Ba4GeI4 in C2/m, #12 by ML-r2SCAN+rVV10 → maximum phonon frequency 156 cm^-1
Ca8AsP3F4 in R-3m, #166 by ML-r2SCAN+SOC → energy separation of the spin-split conduction bands 0 meV